At the ML-DFT (r2SCAN) level, a neutral Ba vacancy in KBa2VO5 (I4/mcm) (Ba-rich) shows a formation energy of 7.06 eV.

At the ML-r2SCAN+rVV10 level, Cu3Au(111) in contact with RuB2(210) (ruthenium diboride type) (remark: this method failed a lab check) shows a work of separation of 2.93 J/m².

At the ML-r2SCAN with HSE06's shift level, As56Hf30Zr14 glass (remark: a learned potential made the glass; this method failed a lab check) shows a predicted Tauc gap of 2.38 eV.

According to ML-r2SCAN+rVV10, bilayer PbBi2S4 (remark: this method failed a lab check) has a work of separation of 0.280 J/m².

At the ML-DFT (r2SCAN) level, Dy2Fe12Al5 (R3m) shows a bulk modulus of 115 GPa.

At the ML-DFT (r2SCAN) level, the (110) face of Hf4MgSr23O32 (P2_1/c) shows a surface energy of 0.73 J/m².

According to ML-HSE06+SOC, a Ga0.0625In0.9375As/In0.25Al0.6875Ga0.0625As0.5625Sb0.4375 heterostructure (substrate: InP(110)) (remark: this method failed a lab check) has an electron barrier from the first layer into the second of 1.02 eV.

According to ML-DFT (r2SCAN), InAs(001) with a Sr overlayer has an interface energy of -3.13 J/m².

At the ML-DFT (r2SCAN) level, Cs4As2O7 (P-3m1) shows an electronic permittivity by r2SCAN of 2.66.

According to ML-r2SCAN+U, the (Fe_Sr + Sr_Fe) defect complex in ScFeSr2O5 (Pmc2_1) (charge: 0) has an energy to exchange two nearby atoms of 3.19 eV.

At the ML-r2SCAN+rVV10 level, amorphous Ir64Mg36 oxynitride with 29% N (remark: a learned potential made the glass) shows a Young's modulus of 115 GPa.

At the ML-DFT (r2SCAN) level, AlAs(110) with a NbC overlayer shows an interface energy of 1.02 J/m².